Estimated by a model fitted to DFT

surrogate HSE06 gives O on C's site next to Sn on Si's site in 3C-SiC (F-43m) an association energy for O_C(0) + Sn_Si(0) → O_C–Sn_Si(0) of 0.98 eV.